Values estimated by a neural network for known or invented materials (not calculations):

We ran ML-r2SCAN on amorphous (Na2O)0.309(B2O3)0.317(SiO2)0.195(ZrO2)0.179 (remark: a learned potential made the glass) and found that its static dielectric constant is 6.83.